Output of a DFT surrogate.

We ran ML-r²SCAN+rVV10 on ordered Ba1.5Sr0.5Ag2SeS2 (#2) and found that its predicted band gap is 1.68 eV.
When SrCaLa2Ni (#123) is calculated with ML-r2SCAN, the predicted band gap is 0.00 eV.